These calculated values have been blurred a little, so none is exact

We ran approximate HSE on the lithium-indium pair (Li(i)–In(Hf)) in monoclinic HfO2 and found that its binding energy (positive if they attract) (In_Hf(-1) + Li_i(+1) → In_Hf–Li_i(0)) is 0.31 eV. We ran approximate HSE on the vacancy-germanium pair (V(C)–Ge(Si)) in 4H-SiC and found that its binding energy (positive if they attract) (Ge_Si(0) + v_C(+1) → Ge_Si–v_C(+1)) is 0.42 eV. We ran approximate r²SCAN on interstitial carbon diffusion in zinc-blende InP in F-43m, #216 (doubly positive) and found that its migration barrier (in all three dimensions) is 1.55 eV. When Be on B's site next to C on N's site in BN in F-43m is calculated with approximate HSE, the binding energy (positive if they attract) (Be_B(-1) + C_N(-1) → Be_B–C_N(-2)) is -1.88 eV. When S on O's site next to a vacancy of O in alpha-quartz SiO2 in P3221 is calculated with approximate HSE (remark: S_O–v_O(+2) has rearranged away from the named sites; S_O–v_O(+2) may not be converged), the binding energy (positive if they attract) (S_O(0) + v_O(+2) → S_O–v_O(+2)) is 0.71 eV. When the magnesium-calcium pair (Mg(Zr)–Ca(Zr)) in baddeleyite (ZrO2) is calculated with approximate HSE (remark: the host may rearrange around Ca_Zr–Mg_Zr(0); the host may rearrange around Ca_Zr(0)), the binding energy (positive if they attract) (between neutral defects) is 1.02 eV. We ran approximate HSE on the scandium-fluorine pair (Sc(Mg)–F(O)) in periclase (MgO) and found that its binding energy (positive if they attract) (F_O(+1) + Sc_Mg(0) + e⁻ → F_O–Sc_Mg(0)) is 0.07 eV. When V(P)-mediated As(P) diffusion in zinc-blende GaP in F-43m, #216 (singly positive) is calculated with approximate r²SCAN, the migration barrier (in all three dimensions) is 2.59 eV. When the nitrogen-carbon pair (N(O)–C(O)) in alpha-Al2O3 is calculated with approximate HSE, the binding energy (positive if they attract) (C_O(-2) + N_O(-1) → C_O–N_O(-3)) is -0.11 eV. When the yttrium-aluminum pair (Y(Ti)–Al(Ti)) in anatase (TiO2) is calculated with approximate HSE, the binding energy (positive if they attract) (Fermi level at mid-gap) is -0.01 eV. When the germanium-germanium pair (Ge(Al)–Ge(Al)) in wurtzite AlN in P63mc, #186 is calculated with approximate HSE, the transition level above valence band (+2/0) is 3.99 eV. When interstitial molybdenum diffusion in diamond-cubic Ge in Fd-3m, #227 (net charge 0) is calculated with approximate r²SCAN (remark: At the highest saddle the closed shell isn't the lowest electronic state; If the spin changes on the way, to 2 unpaired electrons, the barrier in r2SCAN in the smaller cell could be as low as 0.80 eV; If the spin changes on the way, to 4 unpaired electrons, the barrier in r2SCAN could be as low as 0.80 eV; If the spin changes on the way, to 4 unpaired electrons, the barrier in HSE06 could be as low as 0.87 eV), the migration barrier (in all three dimensions) is 1.31 eV. When interstitial palladium diffusion in zinc-blende GaSb in F-43m, #216 (net charge 0) is calculated with approximate HSE, the migration barrier (in all three dimensions) is 0.81 eV. When O on S's site next to a vacancy of W in 2H-WS2 in P63/mmc is calculated with approximate HSE, the binding energy (positive if they attract) (between neutral defects) is 0.51 eV. We ran approximate HSE on the chlorine-germanium pair (Cl(i)–Ge(Si)) in diamond cubic Si and found that its binding energy (positive if they attract) (between neutral defects) is 0.03 eV. When Ti migration by the vacancy mechanism in SnO2 in P42/mnm (rutile, on Sn's site, paired with a vacancy of Sn, charge -4) is calculated with approximate r²SCAN, the migration barrier (along [0 0 1]) is 3.51 eV.